These calculated values have been blurred a little, so none is exact

approximate DFT-HSE06 run on beta-Ga2O3 [C2/m], vacancy of Ga next to a vacancy of O (remark: v_Ga–v_O can rearrange into a lower defect) finished: acceptor level (-/0) above Ev = 1.55 eV